Crystal  Functional  Remark  Vth shift [V]
a-SiO2/a-HfO2 interface with Pr–Ca oxide interlayer (cation ratio 75:25)  ML-r2SCAN  a learned potential made the glass; this method failed a lab check; the HfO2 is largely crystalline  -0.72
a-SiO2/a-HfO2 interface with In–Bi oxide interlayer (cation ratio 75:25)  ML-r2SCAN  a learned potential made the glass; this method failed a lab check; the HfO2 is largely crystalline  -0.35
a-SiO2/a-HfO2 interface with Sm–Ce oxide interlayer (cation ratio 75:25)  ML-r2SCAN  a learned potential made the glass; this method failed a lab check; the HfO2 is largely crystalline  -0.49
amorphous SiO2/HfO2 with an oxide layer of 50% Dy and 50% Ra  ML-r2SCAN  a learned potential made the glass; this method failed a lab check; the HfO2 is largely crystalline  -0.77
a-SiO2/a-HfO2 interface with In–Sc oxide interlayer (cation ratio 50:50)  ML-r2SCAN  a learned potential made the glass; this method failed a lab check; the HfO2 is largely crystalline  -0.12
a-SiO2/a-HfO2 interface with Sn–Ta oxide interlayer (cation ratio 75:25)  ML-r2SCAN  a learned potential made the glass; this method failed a lab check; the HfO2 is largely crystalline  -0.09
amorphous SiO2/HfO2 with an oxide layer of 75% Pm and 25% In  ML-r2SCAN  a learned potential made the glass; this method failed a lab check; the HfO2 is largely crystalline  -0.46
a-SiO2/a-HfO2 interface with Te–Ta oxide interlayer (cation ratio 75:25)  ML-r2SCAN  a learned potential made the glass; this method failed a lab check; the HfO2 is largely crystalline  -0.82
amorphous SiO2/HfO2 with an oxide layer of 75% Ac and 25% Ta  ML-r2SCAN  a learned potential made the glass; this method failed a lab check; the HfO2 is largely crystalline  -0.50
a-SiO2/a-HfO2 interface with La–Te oxide interlayer (cation ratio 75:25)  ML-r2SCAN  a learned potential made the glass; this method failed a lab check; the HfO2 is largely crystalline  -0.62
a-SiO2/a-HfO2 interface with Na–Sr oxide interlayer (cation ratio 75:25)  ML-r2SCAN  a learned potential made the glass; this method failed a lab check; the HfO2 is largely crystalline  -1.53
a-SiO2/a-HfO2 interface with Gd–Yb oxide interlayer (cation ratio 50:50)  ML-r2SCAN  a learned potential made the glass; this method failed a lab check; the HfO2 is largely crystalline  -0.37
a-SiO2/a-HfO2 interface with Lu–Al oxide interlayer (cation ratio 75:25)  ML-r2SCAN  a learned potential made the glass; this method failed a lab check; the HfO2 is largely crystalline  -0.18
a-SiO2/a-HfO2 interface with Mg–Zr oxide interlayer (cation ratio 50:50)  ML-r2SCAN  a learned potential made the glass; this method failed a lab check; the HfO2 is largely crystalline  -0.19
amorphous SiO2/HfO2 with an oxide layer of 75% P and 25% Ti  ML-r2SCAN  a learned potential made the glass; this method failed a lab check; the HfO2 is largely crystalline  -0.42
a-SiO2/a-HfO2 interface with Ra–Ti oxide interlayer (cation ratio 75:25)  ML-r2SCAN  a learned potential made the glass; this method failed a lab check; the HfO2 is largely crystalline  -0.93
a-SiO2/a-HfO2 interface with Bi–Ca oxide interlayer (cation ratio 50:50)  ML-r2SCAN  a learned potential made the glass; this method failed a lab check; the HfO2 is largely crystalline  -0.88
a-SiO2/a-HfO2 interface with Nb–Ce oxide interlayer (cation ratio 75:25)  ML-r2SCAN  a learned potential made the glass; this method failed a lab check; the HfO2 is largely crystalline  -0.38
a-SiO2/a-HfO2 interface with Sn–Ce oxide interlayer (cation ratio 75:25)  ML-r2SCAN  a learned potential made the glass; this method failed a lab check; the HfO2 is largely crystalline  -0.17
a-SiO2/a-HfO2 interface with Pa–Nb oxide interlayer (cation ratio 75:25)  ML-r2SCAN  a learned potential made the glass; this method failed a lab check; the HfO2 is largely crystalline  -0.20
amorphous SiO2/HfO2 with an oxide layer of Bi  ML-r2SCAN  a learned potential made the glass; this method failed a lab check; the HfO2 is largely crystalline  -0.72
amorphous SiO2/HfO2 with an oxide layer of 75% Yb and 25% Al  ML-r2SCAN  a learned potential made the glass; this method failed a lab check; the HfO2 is largely crystalline  -0.19
a-SiO2/a-HfO2 interface with Nb–Ti oxide interlayer (cation ratio 50:50)  ML-r2SCAN  a learned potential made the glass; this method failed a lab check; the HfO2 is largely crystalline  -0.16
amorphous SiO2/HfO2 with an oxide layer of 75% Be and 25% Mo  ML-r2SCAN  a learned potential made the glass; this method failed a lab check; the HfO2 is largely crystalline  0.08